HgMg3Se4 (space group Pm) | ML-r2SCAN + SOC | conduction spin splitting: 0.0 meV
Ge₄SiTe₆ (space group Cc) | ML-r2SCAN + SOC | conduction spin splitting: 30.6 meV
RaBr₂F₈ (space group Pnnm) | ML-r2SCAN + SOC | conduction spin splitting: 0.0 meV
Y₂BaS₄ (space group Pnma) | ML-r2SCAN + SOC | conduction spin splitting: 0.0 meV
Na2HgPo (space group Fm-3m) | ML-r2SCAN + SOC | conduction spin splitting: 0.0 meV
VMg₂SbO₆ (space group R3) | ML-r2SCAN + SOC | conduction spin splitting: 0.7 meV
SnSbBS4 (space group P21) | ML-r2SCAN + SOC | conduction spin splitting: 41.0 meV
Ga₂TlRbO₅ (space group C2/c) | ML-r2SCAN + SOC | conduction spin splitting: 0.0 meV
TaGdSrBaO₆ (space group P2₁) | ML-r2SCAN + SOC | conduction spin splitting: 0.3 meV
C₂₂H₁₂Pd₄ (space group C2/c) | ML-r2SCAN + SOC | conduction spin splitting: 0.0 meV
La9Zn2Sb3Se4S18 (space group P21/m) | ML-r2SCAN + SOC | conduction spin splitting: 0.0 meV
Rh₃TlK₄O₈ (space group R3m) | ML-r2SCAN + SOC | conduction spin splitting: 0.4 meV
Rb2KNbO4 (space group Pnma) | ML-r2SCAN + SOC | conduction spin splitting: 0.0 meV
CsClF₆ (space group R3̄m) | ML-r2SCAN + SOC | conduction spin splitting: 0.0 meV
Al2Se2Te (space group Imm2) | ML-r2SCAN + SOC | conduction spin splitting: 0.3 meV
YScI6 (space group C2) | ML-r2SCAN + SOC | conduction spin splitting: 0.2 meV